Surrogate-model predictions

Crystal	Method	Remark	Result
Ru(0001) on a Si2N2O(110) substrate	ML-r2SCAN+rVV10	this method failed its lab check	separation work 2.14 J m-2
Cu2WS4(001) covered by BaWO4(001)	ML-r2SCAN+rVV10	-	ideal work of separation (W_sep) 0.37 J m-2
P63/mmc V2AlC(0001) on P63/mmc Ti3SiC2(0001)	ML-r2SCAN+rVV10	-	ideal work of separation (W_sep) 4.97 J m-2
Si(111) covered by InGaO3(10-12)	ML-r2SCAN+rVV10	-	ideal work of separation (W_sep) 2.39 J m-2
tetragonal MoO2(100) covered by ScB2(11-20)	ML-r2SCAN+rVV10	-	ideal work of separation (W_sep) 2.71 J m-2
Pnma LaYO3(110) on I41/amd CaCrO4(110)	ML-r2SCAN+rVV10	-	ideal work of separation (W_sep) 1.26 J m-2
ZrS2(0001) covered by RuSb2(110)	ML-r2SCAN+rVV10	-	ideal work of separation (W_sep) 0.39 J m-2
cubic SrZrO3(110) covered by Zr3Te(110)	ML-r2SCAN+rVV10	this method failed a lab check: work of separation	ideal work of separation (W_sep) 2.15 J m-2